monoclinic BaNb₂O₆ (space group C2/m, no. 12) by ML-DFT (r2SCAN) (remark: without LO-TO splitting) => ω_max(Γ) 832 1/cm
rhombohedral BaPb₃Mo₄O₁₂ (space group R3̄m, no. 166) by ML-r2SCAN+U (remark: without LO-TO splitting) => ω_max(Γ) 746 1/cm
orthorhombic Mg₂(BO₃)H (space group Pnma, no. 62) by ML-DFT-PBEsol (remark: without LO-TO splitting) => ω_max(Γ) 2479 1/cm
Zn2HfO4 (space group C2/m) by ML-hybrid DFT (HSE06) (remark: without LO-TO splitting) => ω_max(Γ) 721 1/cm
monoclinic Sr₇MnGa₆F₃₄ (space group C2/m, no. 12) by ML-r2SCAN+U (remark: without LO-TO splitting) => ω_max(Γ) 586 1/cm
orthorhombic Ba₄MnOsO₈ (space group Cmmm, no. 65) by ML-r2SCAN+U (remark: without LO-TO splitting) => ω_max(Γ) 712 1/cm
trigonal TiCr₂O₈ (space group P3̄, no. 147) by ML-r2SCAN+U+rVV10 (remark: without LO-TO splitting) => ω_max(Γ) 1085 1/cm
tetragonal CuPbTeO₆ (space group P4₂nm, no. 102) by ML-r2SCAN+U (remark: without LO-TO splitting) => ω_max(Γ) 723 1/cm